Neither calculated nor measured, every value below is a machine-learned model's estimate of what the named method would find. Some random noise has been added.

If estimated r2SCAN+rVV10 is used for Sc(0001) bonded to TaN-terminated TaN(0001) (ε-TaN structure) with 0.86 ML of C in between (remark: this method has passed no lab check, and failed one on pairs that react), the resulting relaxed work of separation (impurity left on the energetically preferred surface) is 1.49 J m-2.
Estimated DFT-r2SCAN predicts the work of adhesion (energy per area to part the interface into relaxed surfaces, leaving the impurity where the energy is lower) for Pt(111) in contact with Ni2B(101) (CuAl2 type) across an interface containing H at 1/2 monolayer coverage (remark: not checked against measurements) to be 2.5 J m-2.
The predicted incremental interstitial binding energy for interstitial W held at the vacancy-centred B4V cluster in germanium (Ge) (remark: all defects neutral), using estimated DFT-HSE06, is 4.96 eV.
The short answer is that the estimated DFT-r2SCAN work of adhesion (energy per area to part the interface into relaxed surfaces, leaving the impurity where the energy is lower) for an overlayer of Cd(0001) on CaO(110) (rock salt type) with Zr at 0.40 monolayer coverage at the buried interface (remark: not checked against measurements) is 1.84 J m-2.
